A fitted model's guesses for known or invented materials.

TiAl on a 4H-SiC (0001) substrate by ML-r²SCAN => areal energy density of the interface 0.79 J/m^2
Ta3Si (space group No. 71) by ML-r²SCAN => ΔEf -0.34 eV per atom
Rh8Nb3Ta (space group No. 156) by ML-r²SCAN => modulus of rigidity 104 GPa
Zr3Co on an O-terminated diamond (111) substrate by ML-r2SCAN with HSE06 band edges (remark: this method failed a lab check) => φBn 3.66 eV
LaYO3 (110) deposited on BaB2Se6 (001) by ML-r2SCAN+rVV10 (remark: this method failed a lab check) => separation work 0.59 J/m^2
BaSe3 (100)/BaSnO3 (100) heterojunction by ML-r2SCAN+rVV10 with HSE06 band edges => VBO (BaSe3 relative to BaSnO3) 1.87 eV
TiHoSi (space group No. 5) by ML-r2SCAN, quasi-harmonic to first order => average linear CTE at 300 K (r2SCAN) 8.8 10⁻⁶/K
Fe3Ca3SbSi2O14(10-10) (space group No. 150) by ML-r2SCAN+U+rVV10 => ionization potential (IP) 6.70 eV